Q: What does ML-r²SCAN+rVV10 give for Rh(100)/1L ZrSe$_3$?
A: The unrelaxed work of separation is 2.52 J/m².

Task: estimate the ML-r²SCAN+rVV10 with HSE06 band edges result for the antifluorite Na$_2$O(110)/cubic BeSe(110) heterojunction.
Answer: valence offset (film less substrate) -1.89 eV

Task: estimate the ML-r²SCAN with HSE06's shift result for amorphous B51Na49 oxide (remark: a learned potential made the glass; this method failed a lab check).
Answer: predicted Tauc gap 5.89 eV

Q: What does ML-r²SCAN with HSE06's shift give for amorphous Hf$_{0.52}$Zn$_{0.28}$Zr$_{0.2}$O$_{1.72}$ (remark: a learned potential made the glass; this method failed a lab check)?
A: The predicted Tauc gap is 5.08 eV.

Q: What does ML-r²SCAN give for LaZn in contact with AlN(0001)?
A: The interface energy is 1.32 J/m².

Task: estimate the ML-r²SCAN result for crystalline RuTi on amorphous Al2O3 (remark: a learned potential made the glass; this method failed a lab check).
Answer: effective work function 4.12 eV

Q: What does ML-r²SCAN+rVV10 with HSE06 band edges give for a cubic YSb(100)/cubic ScPtSb(110) Schottky contact (remark: this method failed a lab check)?
A: The electron barrier is 0.90 eV.

Task: estimate the ML-r²SCAN result for Nb$_5$VAu$_4$ (C2/c, monoclinic).
Answer: shear modulus 46.8 GPa

Q: What does ML-HSE give for Gd$_7$O$_6$Cl$_9$ (C2, monoclinic)?
A: The predicted band gap is 5.86 eV.

Q: What does ML-HSE give for the (311) face of Sr$_5$BaTe$_6$ (Aea2, orthorhombic) (from the bulk band edges)?
A: The ionization potential is 4.83 eV.

Q: What does ML-r²SCAN with HSE06's shift give for amorphous Ge28Te72 (remark: a learned potential made the glass; this method failed a lab check)?
A: The predicted Tauc gap is 0.54 eV.

Q: What does ML-r²SCAN give for ScIrSi$_4$ (Pbam, orthorhombic)?
A: The plasma frequency is 2.83 eV.

Task: estimate the ML-r²SCAN+rVV10 with HSE06 band edges result for a rutile IrO$_2$(100)/rhombohedral Fe$_2$O$_3$(0001) Schottky contact (remark: this method failed a lab check).
Answer: electron barrier 1.78 eV

Q: What does ML-r²SCAN give for the (100) face of ScOI (Pbcn, orthorhombic)?
A: The ionization potential is 6.37 eV.

Q: What does an ML model of a dielectric-dependent hybrid+SOC give for the PbHfO$_3$–LaLu$_{0.5}$Sc$_{0.5}$O$_3$ heterointerface, strained to KTa$_{0.5}$Nb$_{0.5}$O$_3$ (001) (remark: this method failed a lab check)?
A: The electron barrier from the first layer into the second is 2.98 eV.

Q: What does ML-r²SCAN+rVV10 give for AgMgGaSe$_3$ (Cm, monoclinic)?
A: The mean lattice thermal conductivity with one isotope of each element at 300 K by the Boltzmann equation in r2SCAN is 1.54 W/(m K).

Q: What does ML-r²SCAN give for C4H9Br2NO2 (P212121) (remark: without LO-TO splitting)?
A: The highest zone-center phonon is 3537 cm-1.

Q: What does an ML model of the study of a defect (r²SCAN, against HSE06's band edges) give for a K-site vacancy in K$_2$Nb$_2$Bi$_2$S$_7$ (R3m, rhombohedral) (remark: further charges may be stable)?
A: The defect's formation energy in mid-gap, under the growth that favours it is -0.07 eV.

Q: What does ML-HSE give for Sr$_3$Ga$_2$S$_6$ (C2/c, monoclinic)?
A: The electronic permittivity is 4.59.

Task: estimate the ML-HSE result for amorphous GeYTaO$_x$N$_y$ (Ge:Y:Ta = 74:13:13, O:N = 82:18) (remark: a learned potential made the glass).
Answer: predicted gap with tail states 3.86 eV

Task: estimate the ML-HSE result for BaMn$_3$(VO$_4$)$_3$ (P$\bar{4}$, tetragonal).
Answer: predicted band gap 1.92 eV

Q: What does ML-r²SCAN give for Cs2Ba(O2)2 (I-42d) (at 300 K)?
A: The isotopically pure lattice thermal conductivity is 0.85 W/(m K).

Task: estimate the ML-HSE06+SOC result for the In$_{0.5625}$Ga$_{0.4375}$As$_{0.375}$P$_{0.625}$–Al$_{0.4375}$Ga$_{0.5625}$As$_{0.4375}$Sb$_{0.5625}$ heterointerface, strained to GaAs (110) (remark: this method failed a lab check).
Answer: electron barrier from the first layer into the second 0.17 eV

Q: What does ML-r²SCAN give for Fe$_3$Si$_{18}$Ag$_6$Ge$_4$W$_2$ (P$\bar{4}$m2, tetragonal)?
A: The predicted band gap is 0.00 eV.